Formula & Symmetry & Method & Reflectivity at 450 nm [%] \\
\hline
orthorhombic Sr$_{3}$Ba$_{11}$ & Immm & ML-r2SCAN & 53 \\
rhombohedral Nb$_{3}$Ta$_{2}$Ge & R3m & ML-r2SCAN & 53 \\
hexagonal Al$_{3}$CuSc$_{3}$As$_{2}$ & P$\bar{6}$2m & ML-r2SCAN & 50 \\
cubic SnAu$_{4}$Mg$_{3}$ & Im$\bar{3}$m & ML-r2SCAN & 84 \\
orthorhombic Nb$_{3}$Ti$_{2}$B$_{6}$ & Cmmm & ML-r2SCAN & 47 \\
ScTi2Ru5B2 & Cmmm & ML-r2SCAN & 57 \\
NdCo4Sb12 & Im-3 & ML-r2SCAN & 59 \\
DyCu2Ge2 & I4/mmm & ML-r2SCAN & 46 \\
cubic ZnIrRhV & F$\bar{4}$3m & ML-r2SCAN & 60 \\
rhombohedral Ga$_{9}$Nb$_{5}$Pa$_{3}$Na & R$\bar{3}$ & ML-r2SCAN & 53 \\
orthorhombic MgHf$_{3}$N & Cmcm & ML-r2SCAN & 47 \\
tetragonal Pt$_{2}$La$_{5}$Ti & P$\bar{4}$m2 & ML-r2SCAN & 53 \\